compound & symmetry & theory & wavelength (dip in reflectance) [nm] \\
\hline
Al$_6$Ru$_5$Cu & Cmmm, orthorhombic & ML-r2SCAN meta-GGA & 563 \\
SrCaIrAl & R3m, rhombohedral & ML-r²SCAN+rVV10 & 631 \\
MgAl2Zn3Co2 & P3m1 & ML-r2SCAN meta-GGA & 523 \\
LaCr$_2$Ra$_{20}$ & Fd$\bar{3}$m, cubic & ML-r2SCAN meta-GGA & 506 \\